Task: estimate the ML-DFT-r2SCAN result for Ta5WAl4 in P4/mmm.
Answer: ρ × λ (best axis) 12.1 ×10⁻¹⁶ Ω m²

Q: What does ML-DFT-r2SCAN give for Ca$_2$Pd$_3$ZnSb$_4$ in P$\bar{4}$m2, No. 115?
A: The ρ × λ (best axis) is 20.3 ×10⁻¹⁶ Ω m².

Q: What does ML-DFT-r2SCAN give for Hf$_3$Ni$_2$IrGe$_3$ in P$\bar{6}$2m, No. 189?
A: The ρ × λ (best axis) is 15.8 ×10⁻¹⁶ Ω m².

Q: What does ML-DFT-r2SCAN give for Ca3Zn13Ga3Cu9 in P3m1?
A: The ρ × λ (best axis) is 12.9 ×10⁻¹⁶ Ω m².

Q: What does ML-r2SCAN+rVV10 give for Cs$_6$ScS$_4$ in I4/mmm, No. 139?
A: The ρ × λ (best axis) is 91 ×10⁻¹⁶ Ω m².

Q: What does ML-DFT-r2SCAN give for LaHfSn in P4/nmm, No. 129?
A: The ρ × λ (best axis) is 23.4 ×10⁻¹⁶ Ω m².

Task: estimate the ML-DFT-r2SCAN result for TiFeB in Cmcm, No. 63.
Answer: ρ × λ (best axis) 9.7 ×10⁻¹⁶ Ω m²

Task: estimate the ML-r2SCAN+U result for BaLaFe3Pd15O22 in Cm.
Answer: ρ × λ (best axis) 60.1 ×10⁻¹⁶ Ω m²